Surrogate-model predictions

## baddeleyite (zirconium oxide), Lu_Zr-Be_Zr complex
ML-estimated HSE06 hybrid DFT results
binding energy Eb (neutral pair from neutral constituents, isolated defects minus complex): 1.33 eV

## 3C-carborundum, H_i-Sb_C complex
estimated HSE06 hybrid DFT results
binding energy Eb ((Sb_C–H_i) (q = 0) formed from Sb_C (q = +1) + H_i (q = -1), isolated defects minus complex): 0.85 eV